ScTi2CoIr2Ga2 in P-4m2 by ML-r2SCAN -> estimated E_gap 0.0 eV
VIr3 contact to 4H-SiC(000-1) by ML-r²SCAN with HSE06 band edges (remark: this method failed a lab check) -> n-type barrier height 1.2 eV
B12H14N2O2S4 in P21/c by ML-HSE06 -> estimated E_gap 4.4 eV
Zn2SCl2(0001) in P-3m1 by ML-r²SCAN+rVV10 -> E_vac − E_VBM 7.3 eV
CaSi3B4 in Pnma by ML-r2SCAN -> electronic part of the relative permittivity (εel) 11
NiSi2(111)/single-layer PdS2 junction by ML-r²SCAN+rVV10 with HSE06 band edges (remark: this method failed a lab check) -> n-type barrier height 0.7 eV
junction between MgSe and In0.5Al0.5As, strained to MgS0.6875Se0.3125 (110) by ML-HSE06 + SOC (remark: this method failed a lab check) -> valence-band offset (MgSe minus In0.5Al0.5As) -1.7 eV
Ni(111) on a B-terminated aluminium diboride-type ScB2(0001) substrate by ML-r²SCAN+rVV10 (remark: this method failed a lab check) -> interfacial work of separation 5.5 J/m^2
Al–Hf–Ti–O glass (15.4 at.% Al, 11.5 at.% Hf, 9 at.% Ti and 64.1 at.% O) by ML-r²SCAN+rVV10 (remark: a learned potential made the glass) -> formation energy relative to the pure elements -3.4 eV atom⁻¹
stack of two TiOI monolayers by ML-r²SCAN+rVV10 (remark: this method failed a lab check) -> work of adhesion 0.25 J/m^2
Al4Bi2MoPt2S13 in Pm-3m by ML-HSE06 -> estimated E_gap 0.7 eV
amorphous Zn72W15Ge9Hf4 oxide by ML-r²SCAN with HSE06's shift (remark: a learned potential made the glass; this method failed a lab check) -> estimated Tauc gap 3.6 eV